# Output of a DFT surrogate for materials that may not exist (not simulated directly)

compound & symmetry & system & method & remark & result \\
\hline
melt-quenched amorphous BYAlOxNy (B:Y:Al = 65:27:8, O:N = 80:20) & - & - & ML-r²SCAN with HSE06's shift & a learned potential made the glass; this method failed a lab check & predicted Tauc band gap 5.13 eV \\
black arsenic & - & dilute solid solution of yttrium & ML-r²SCAN+rVV10 & - & solution enthalpy referenced to the pure solute element -1.59 eV \\
Ar(100) (Fm-3m) with a La(0001) (P6_3/mmc) overlayer & - & - & ML-r²SCAN+rVV10 with HSE06 band edges & this method failed a lab check & n-type Schottky barrier height 2.29 eV \\
Mg3SbN & P6_3/mmc & neutral missing nitrogen atom, N-rich limit & ML-r2SCAN meta-GGA & - & formation energy 3.73 eV \\
Co2VO3(PO4) & Cm & - & ML-r²SCAN+U & - & enthalpy of formation -2.06 eV per atom \\
melt-quenched amorphous La0.61Hf0.31Ti0.08O1.695 & - & - & ML-r²SCAN+rVV10 & a learned potential made the glass & modulus of elasticity 96 GPa \\
strontium scandate & Cmcm & - & ML-PBE0 & - & predicted band gap 5.26 eV \\
Ca4MnSnCl12 & P-3m1 & - & ML-HSE06 hybrid DFT & - & predicted band gap 4.14 eV \\
Li2NiZrO4 & I-42m & (100) surface & ML-r2SCAN meta-GGA & - & E_surf 0.98 J/m² \\
amorphous Si79Ga13W8 oxide & - & - & ML-r2SCAN meta-GGA & a learned potential made the glass & static dielectric constant 4.54 \\
InGaSb (In fraction 0.375)/ZnTe heterostructure, strained to GaSb (001) & - & - & ML-HSE06 + SOC & this method failed a lab check & E_c(second layer) - E_c(first layer) 0.76 eV \\
AlTi on amorphous SiO2 & - & - & ML-r2SCAN meta-GGA & a learned potential made the glass & ideal work of separation with unrelaxed surfaces 1.24 J/m² \\
chalcopyrite GaAlN2 & - & copper-on-aluminum substitution, in the growth environment that most promotes this defect & ML-r²SCAN with HSE06 band edges & further charges may be stable & formation energy for E_F in the middle of the band gap 3.86 eV \\
LaMg2ScO5 & P2_1/c & lanthanum-on-scandium antisite & ML-r²SCAN with HSE06 band edges & further charges may be stable & charge-state transition level (+/0) referenced to the VBM 0.70 eV \\
4H-SiC covered by a-Zr0.6Mg0.4O1.37N0.15 & - & - & ML-r²SCAN with hybrid band edges & a learned potential made the glass; this method failed a lab check & electron tunneling barrier 0.25 eV \\
CaYBHfO6 & Pc & - & ML-r2SCAN meta-GGA & - & bulk modulus B 169 GPa \\